formula	symmetry	method	hyperbolic spectral bandwidth Δ(ħω) [eV]
orthorhombic Y2AgGa5	Cmcm, no. 63	ML-r2SCAN meta-GGA	0.00
hexagonal Mo2NiAs2	P63/mmc, no. 194	ML-r2SCAN meta-GGA	0.00
Hf4Ta2Si3C3	C2/c	ML-r2SCAN meta-GGA	0.00
orthorhombic AuAlSi2	Imm2, no. 44	ML-r2SCAN meta-GGA	0.00